ML estimates for known or invented materials

CdMgP4Si2 (space group I-4) | ML-r²SCAN | maximum harvesting FOM (e31,f)²/(ε_0ε_r) 0.28 GPa
HfZr6Ti (space group Amm2) | ML-r²SCAN | lightness (L*) 82.9